Properties predicted by machine learning for real and hypothetical materials (not simulated directly):

When Co on Mg's site in Mg4PCl5 in C2/m is calculated with an ML model of the study of a defect (r2SCAN+rVV10, against HSE06's band edges, with one trapped carrier's self-interaction removed) (remark: further charges may be stable), the defect formation energy E_f (EF at midgap, most favorable chemical potentials) is 1.11 eV.
We ran ML-r2SCAN on Al3Ga4La2Ge in P-4m2, tetragonal and found that its Drude plasma frequency is 4.56 eV.
When CuAl2 on ZnS(001) is calculated with ML-r2SCAN with HSE06 band edges (remark: this method failed a lab check), the Schottky barrier height for electrons is 1.01 eV.
When AlZr4C2Sb in P-6m2, hexagonal is calculated with ML-r2SCAN, the modulus of rigidity is 84 GPa.